# Estimates from a network trained on simulations for materials that may not exist (not calculations)

crystal, space group, case, functional, result
InZn₂ (110), P4₂/mnm, -, ML-r²SCAN, r2SCAN-calculated hydrogen adsorption energy ΔE_H 0.23 eV
CaCd₄ (121), I4/m, -, an ML model of the study of adsorption in HSE06+D4 (starting from r²SCAN's structures), HSE06-D4 E_ad of O -0.42 eV
Sr₂AuSi₃ (001), Fddd, -, an ML model of the study of adsorption in HSE06+D4 (starting from r²SCAN's structures), HSE06-D4 adsorption energy of CO -1.19 eV
Hf₃Nb₆N₈ (112̄1), P3̄1m, -, an ML model of the study of adsorption in HSE06+D4 (starting from r²SCAN's structures), HSE06-D4 E_ad of H -1.03 eV
La₄NiIr (101̄), C2/m, -, an ML model of the study of adsorption in HSE06+D4 (starting from r²SCAN+rVV10's structures), HSE06-D4 E_ad of O -2.86 eV
KScS₂ (112̄0), P3m1, -, an ML model of the study of adsorption in HSE06+D4 (starting from r²SCAN's structures), HSE06-D4 E_ad of O 1.10 eV
ZrPtSn (0001), P6₃mc, -, ML-r²SCAN, ΔE_ads(OH) at the r²SCAN level -2.15 eV
Sc₃Mn (110), P4₂/n, -, an ML model of the study of adsorption in HSE06+D4 (starting from r²SCAN's structures), HSE06-D4 E_ad of O -3.52 eV
Mg₂Ta₃AgC₂ (0001), P3m1, -, ML-r²SCAN, ΔE_ads(H₂O) at the r²SCAN level -0.90 eV
Mg₂Zr₅ZnSi₂ (110), P4/mbm, -, ML-r²SCAN, r2SCAN-calculated hydrogen adsorption energy ΔE_H -1.14 eV
MgTi₄NbC₄N₂ (101̄4), P3̄m1, -, an ML model of the study of adsorption in HSE06 (starting from r²SCAN's structures), adsorption energy E_ads of H at the HSE06 level -0.59 eV
Ca6In5Al, Cmmm, (010) surface, ML-RPBE, RPBE ΔE_ads(*H) -0.33 eV
Ti₂Co₃ (001), I4/mmm, -, ML-RPBE, COOH adsorption energy (RPBE) -1.61 eV
Ni₂NbAl (110), Fm3̄m, -, ML-RPBE, RPBE ΔE_ads(*H) -0.69 eV
ZrTa2AlC2, P63/mmc, (11-20) surface, ML-RPBE, RPBE ΔE_ads(*O) -2.27 eV
InTaO₄ (010), P2/c, -, an ML model of the study of adsorption in HSE06 (starting from r²SCAN's structures), adsorption energy E_ads of OH calculated with the HSE06 hybrid functional 2.09 eV
Ti₄In₂SnN (0001), P3̄m1, -, ML-RPBE, RPBE ΔE_ads(*H) -1.15 eV
Zr₃MnAl₅ZnPd₄ (112), Immm, -, an ML model of the study of adsorption in HSE06+D4 (starting from r²SCAN's structures), HSE06-D4 E_ad of O -2.40 eV
Cr2B, I4/mcm, (211) surface, "ML-BEEF-vdW, on RPBE's structures", BEEF-vdW oxygen adsorption energy E_ads -1.89 eV
Zn₂RuPt₂ (001), P2/m, -, ML-r²SCAN, r2SCAN-calculated fluorine adsorption energy ΔE_F -0.02 eV
Mg₃ZrNb₂O₉ (011̄2), P3̄m1, -, an ML model of the study of adsorption in HSE06+D4 (starting from r²SCAN's structures), HSE06-D4 adsorption energy of CO -1.32 eV
ScNiB (010), Cmcm, -, "ML-BEEF-vdW, on RPBE's structures", BEEF-vdW hydrogen adsorption energy E_ads -0.62 eV
ordered NiSb₀.₅As₀.₅ (001), Pmmn, -, an ML model of the study of adsorption in HSE06+D4 (starting from r²SCAN's structures), HSE06-D4 E_ad of H -0.18 eV
Ba₂La₂Si₂Ge₃ (101), I4̄2m, -, ML-RPBE, RPBE ΔE_ads(*N) -0.96 eV